Cu₂GeS₂Se₂Zn [C2], calculated at 300 K
functional: ML-r2SCAN
κ_lat (c axis): 6.4 W/(m·K)

MgPd₄ [I4/m]
functional: ML-r2SCAN
cohesion energy: 4.00 eV atom⁻¹

B₂Ir₉Rh₂Si₂Sn₂Zn [P4mm]
functional: ML-r2SCAN
spectral position of the reflectivity minimum: 594 nm

BaCa₃Mg₂Se₆ [P3]
functional: ML-r2SCAN and r2SCAN+rVV10
highest longitudinal-optic (LO) polar mode frequency: 328 1/cm

CuPdZn₃ [Pnma]
functional: ML-r2SCAN
reflectance at the dip: 45.8 %

AlO₆SbZn₂ [P2₁/c]
functional: ML-r2SCAN
lattice contribution to the permittivity ε_latt: 12.7

As₂Y [Pnnm]
functional: ML-r2SCAN
minimum unscreened plasma frequency: 1.56 eV

CIn₂V₃ [P4₁32]
functional: ML-r2SCAN
root-mean-square Fermi velocity: 1.74 ×10⁵ m/s

InPt₅Sc₄ [P4/mmm]
functional: ML-r2SCAN
figure of merit ρλ along the optimal transport axis: 8.8 ×10⁻¹⁶ Ω m²

F₈La₂Mg [C2/m]
functional: ML-HSE06
electronic contribution to the polarizability: 11.5 Å³ per formula unit

Cu₂S₄Te [P-42m]
functional: ML-r2SCAN+rVV10 and r2SCAN
C12: 36 GPa

La₂Sc₂Si₃ [Cmcm]
functional: ML-r2SCAN
lowest plasmon energy ħω_pl: 13.8 eV

B₂CaO₄(0001) surface [R-3m], from the bulk band edges
functional: ML-r2SCAN+rVV10
electron affinity χ: 1.02 eV

BaSrTe₃Zn [Pnma]
functional: ML-r2SCAN and r2SCAN+rVV10
highest longitudinal-optic (LO) polar mode frequency: 187 1/cm

B₄GaTi₃ [Pmm2]
functional: ML-r2SCAN
average speed of sound: 6.48 km/s

Co₆O₄Sb [P-6m2], neutral O monovacancy, O-rich
functional: ML-r2SCAN
change in net magnetic moment: 0.03 μ_B

EuI2 [P21/c]
functional: ML-r2SCAN+rVV10
cv at 298 K: 0.180 J/(g K)

Bi₉Cl₂H₁₈N₆OSe [P-1]
functional: ML-r2SCAN+rVV10 shifted to the HSE06 gap
estimated E_onset − Eg: 0.248 eV

Al₄In₃Ni₁₀Si [P-1]
functional: ML-r2SCAN
ε2 at 5 eV excluding the intraband (Drude) term: 9.5

GaRh₃ [I4/mmm]
functional: ML-r2SCAN
modulus of hydrostatic compression: 241 GPa

Ba₃Ga₂Ge₂ [Immm]
functional: ML-r2SCAN
ε2 at 2 eV excluding the intraband (Drude) term: 14.1

As₄BaSn₂Zn [I-4]
functional: ML-r2SCAN
absolute value of the hydrostatic piezoelectric modulus dh: 0.21 pC/N

BaCa₂CrN₄ [Pmn2₁]
functional: ML-r2SCAN
hole mass parallel to the c-axis: 3.0 mₑ

Ca₂HfNbO₄ [P2/m]
functional: ML-r2SCAN
−Re(ε)/Im(ε) at a wavelength of 633 nm: 0.37

BaSr2TiO5 [Immm]
functional: ML-r2SCAN shifted to the HSE06 gap
theoretical maximum power conversion efficiency of a 0.5 μm thick solar cell from direct absorption: 0.0 %

B₂CPt₂Y [I4/mmm]
functional: ML-r2SCAN
Pugh's ductility index (B/G): 2.65

K3La5Cu2I30 [R-3]
functional: ML-r2SCAN+rVV10 shifted to the HSE06 gap
birefringence Δn at long wavelengths: 0.30

Cd₇Ge₆Mg₃Te₁₈Zn₂ [F-43m], calculated at 300 K
functional: ML-r2SCAN+rVV10
frequency below which phonons contribute 50% of κL: 21.7 1/cm

CoCuMoO₄ [Imma]
functional: ML-r2SCAN+U
vibrational Helmholtz free energy at 50 K: 66.5 meV per atom

Au₉InZr₂ [Amm2]
functional: ML-r2SCAN
electronic DOS g(EF): 0.374 per eV per atom

B₂Se₃ [Cc]
functional: ML-r2SCAN
largest shear component of the piezoelectric strain tensor: 4.6 pC/N

As₅O₁₂Sm₃ [I-43m]
functional: ML-HSE06
refractive index (RI): 1.93